Crystal	Theory	Remark	Predicted bandgap energy with band tails included [eV]
amorphous 63.2SiO$_{2}$·14.9Al$_{2}$O$_{3}$·21.8SrO	ML-r²SCAN	a learned potential made the glass	4.44